Estimated by a model fitted to DFT

Q: What does ML-r2SCAN+rVV10 give for the interface between ruthenium(0001) and molybdenum mononitride (0001) (remark: this method has passed no lab check, and failed one on pairs that react)?
A: The W_sep is 4 J/m^2.

Q: What does ML-r2SCAN+rVV10 give for the Ti₃InN(100) (Pm3̄m)/lanthanum copper oxyselenide (100) (P4/nmm) interface (remark: this method failed a lab check: work of separation)?
A: The W_sep is 1.9 J/m^2.

Q: What does ML-r2SCAN+rVV10 give for the Ag₂SiS₃(001) (P2₁/c)/barium hydride bromide (001) (P4/nmm) interface?
A: The W_sep is 0.5 J/m^2.

Task: estimate the ML-r2SCAN+rVV10 result for the Nb₄O₅(201) (P4₂/nmc)/indium monoselenide (0001) (R3m) interface (remark: this method failed a lab check: work of separation).
Answer: W_sep 0.7 J/m^2

Q: What does ML-r2SCAN+rVV10 give for the divanadium carbide (110) (Pbcn)/Nb₅Se₄(110) (I4/m) interface?
A: The W_sep is 2.9 J/m^2.

Task: estimate the ML-r2SCAN+rVV10 result for the Nb₅Ge₃(110) (I4/mcm)/VNi₃(001) (I4/mmm) interface.
Answer: W_sep 4.6 J/m^2

Task: estimate the ML-r2SCAN+rVV10 result for the Hf₃Ge(100) (P4₂/n)/zirconium monosilicide (010) (Cmcm) interface.
Answer: W_sep 3.2 J/m^2

Task: estimate the ML-r2SCAN+rVV10 result for the Zr₂InN(101̄0) (P6₃/mmc)/hafnium disilicide (021) (Cmcm) interface.
Answer: W_sep 1.9 J/m^2

Task: estimate the ML-r2SCAN+rVV10 result for the niobium monoboride (010) (Cmcm)/zinc silicon nitride (010) (Pna2₁) interface (remark: this method failed a lab check: work of separation).
Answer: W_sep 3.1 J/m^2

Q: What does ML-r2SCAN+rVV10 give for the gold(100) (Fm3̄m)/cadmium sulfide (100) (F4̄3m) interface (remark: this method failed a lab check: work of separation)?
A: The W_sep is 1.1 J/m^2.

Q: What does ML-r2SCAN+rVV10 give for the barium titanate (100) (P4mm)/aluminum arsenide (110) (F4̄3m) interface?
A: The W_sep is 1 J/m^2.

Q: What does ML-r2SCAN+rVV10 give for the lanthanum tantalate (001) (P2₁/c)/KHgF₃(110) (Pm3̄m) interface?
A: The W_sep is 1.2 J/m^2.

Q: What does ML-r2SCAN+rVV10 give for the CoPt(001) (P4/mmm)/Cu₁₅Si₄(110) (I4̄3d) interface?
A: The W_sep is 4.1 J/m^2.

Task: estimate the ML-r2SCAN+rVV10 result for the tantalum disilicide (0001) (P6₄22)/copper monotelluride (001) (Pmmn) interface.
Answer: W_sep 1.2 J/m^2

Q: What does ML-r2SCAN+rVV10 give for the BaMoO₃(100) (Pm3̄m)/indium monosulfide (100) (Pnnm) interface (remark: this method failed a lab check: work of separation)?
A: The W_sep is 1 J/m^2.

Task: estimate the ML-r2SCAN+rVV10 result for the LaRh₂(111) (Fd3̄m)/diplatinum silicide (101) (I4/mmm) interface.
Answer: W_sep 2.9 J/m^2